## a-Si₀.₈₆Ti₀.₁₄OxNy (N/(N+O) = 0.05)
ML-r²SCAN+rVV10 results
remark: a learned potential made the glass
Young's modulus E: 71 GPa

## amorphous Ge17Te63S20
ML-r²SCAN+rVV10 results
remark: a learned potential made the glass
Young's modulus E: 18.9 GPa

## C₇₃H₁₁Si₉Ti₇ glass (2.920 g/cm3)
ML-r²SCAN+rVV10 results
remark: a learned potential made the glass
Young's modulus E: 412 GPa

## MgO-SiO₂-Y₂O₃ glass (molar ratio 51.7:36:12.4)
ML-r²SCAN+rVV10 results
remark: a learned potential made the glass
Young's modulus E: 107 GPa

## amorphous Si67Mg33 oxynitride with 10% N
ML-r²SCAN+rVV10 results
remark: a learned potential made the glass
Young's modulus E: 96 GPa

## amorphous B47Hf34Cu19 oxide
ML-r²SCAN+rVV10 results
remark: a learned potential made the glass
Young's modulus E: 85 GPa

## Si₀.₃₇Hf₀.₃₃Al₀.₃O₁.₅₉N₀.₁₈ glass
ML-r²SCAN+rVV10 results
remark: a learned potential made the glass
Young's modulus E: 121 GPa

## amorphous Zr81Cu19
ML-r²SCAN results
remark: a learned potential made the glass; the modulus is about 15% above a fully relaxed glass's
Young's modulus E: 66 GPa

## Al₂O₃-doped Y₂O₃ glass (10 mol% Al₂O₃)
ML-r²SCAN+rVV10 results
remark: a learned potential made the glass
Young's modulus E: 113 GPa

## SnO₂-Al₂O₃-P₂O₅ glass (molar ratio 76.5:13:10.5)
ML-r²SCAN+rVV10 results
remark: a learned potential made the glass
Young's modulus E: 113 GPa

## amorphous Hf77Zr13Mg10 oxide
ML-r²SCAN+rVV10 results
remark: a learned potential made the glass
Young's modulus E: 148 GPa

## W₅₉N₂₈P₁₃ glass
ML-r²SCAN results
remark: a learned potential made the glass; the modulus is about 15% above a fully relaxed glass's
Young's modulus E: 215 GPa